Machine-learning estimates for known or invented materials (not calculations).

Al8ScLa3 in P3m1 | ML-r2SCAN | Drude plasma energy ħΩ_p: 3.19 eV
Li4Ir8SbTe3 in Pm-3m | ML-r²SCAN+rVV10 | bulk modulus K: 183 GPa
WFeO3 in P21/m | ML-HSE06 | predicted band-gap energy: 1.03 eV
GaBaGe(20-21) slab in P63/mmc | ML-r2SCAN | HCOO adsorption energy (r2SCAN): -2.84 eV